These calculated values have been blurred a little, so none is exact

cubic Y2O3 (space group Ia-3, No. 206), germanium on the yttrium site
functional: approximate HSE06
transition level (-/+) above Ev: 3.85 eV

B4 ZnO, pair made of lithium on the zinc site and aluminum on the zinc site
functional: approximate HSE06
remark: Li_Zn probably holds its hole too weakly here
complex binding energy (energy cost of separating the pair) for Fermi level at the conduction band minimum: 0.27 eV

α-Al2O3 (space group R-3c, No. 167), pair made of silicon on the aluminum site and carbon on the oxygen site
functional: approximate HSE06
double donor level (+/2+) above Ev: 3.08 eV

LaAlO3 (space group R-3c, No. 167), magnesium diffusing interstitially, rhombohedral, charge state +2
functional: approximate r2SCAN
remark: 2 of the search's elastic bands or relaxations gave no result, which could hide a lower path
3D migration barrier: 0.71 eV

monoclinic HfO2 (space group P21/c, No. 14), pair made of scandium on the hafnium site and sulfur on the oxygen site
functional: approximate HSE06
remark: a level of S_O–Sc_Hf may be missing
transition level (+/3+) above Ev: 1.84 eV

InP (space group F-43m, No. 216), diffusion of the As_P-V_P complex, zinc-blende, charge state -1
functional: approximate HSE06
3D migration barrier: 2.09 eV

tetragonal SrTiO3 (space group I4/mcm, No. 140), pair made of the oxygen vacancy and aluminum on the titanium site
functional: approximate HSE06
remark: sensitive to the host's soft mode; the perfect host can distort, which the reference lacks
double donor level (+/2+) above Ev: 0.45 eV

HfZrO4 (space group Pc), Al on Hf's site next to C on O's site, an ordered alloy
functional: approximate HSE06
transition level (3-/0) above Ev: 3.87 eV

wurtzite GaN (space group P63mc), Cd on Ga's site next to a vacancy of Ga
functional: approximate HSE06
remark: Cd_Ga–v_Ga(+2) can rearrange into a lower defect; the host may rearrange around Cd_Ga–v_Ga(+2); Cd_Ga–v_Ga can rearrange into a lower defect
complex binding energy (energy cost of separating the pair) for Fermi level at the valence band maximum: 1.93 eV

AlN (space group P63mc), Cr migration by the interstitial mechanism, wurtzite, charge +3, unpaired electrons: 3
functional: approximate HSE06
migration barrier within the (0 0 1) plane: 2.53 eV

GaAs (space group F-43m, No. 216), lanthanum diffusing interstitially, zinc-blende, charge state +3
functional: approximate r2SCAN
3D migration barrier: 1.25 eV

beta-Ga2O3, pair made of germanium on the gallium site and carbon on the oxygen site
functional: approximate HSE06
complex binding energy (energy cost of separating the pair) for Fermi level in the middle of the gap: -0.2 eV

zinc-blende GaP (space group F-43m), interstitial H next to interstitial H
functional: approximate HSE06
complex binding energy (energy cost of separating the pair) for Fermi level at the conduction band minimum: 0.53 eV

In2O3 (space group Ia-3, No. 206), diffusion of the Sn_In-V_In complex, bixbyite, charge state -2
functional: approximate r2SCAN
3D migration barrier: 2.4 eV

zircon-type HfSiO4, pair made of titanium on the hafnium site and aluminum on the silicon site
functional: approximate HSE06
acceptor level (-/0) above Ev: 0.95 eV

diamond cubic Si (space group Fd-3m, No. 227), pair made of a hydrogen interstitial defect and antimony on a lattice site
functional: approximate HSE06
complex binding energy (energy cost of separating the pair) for Fermi level at the valence band maximum: -0.09 eV